Estimates, from a fitted model

Chapter 3 focuses on Na2CeC3, with an ML-estimated fundamental gap of 0.12 eV.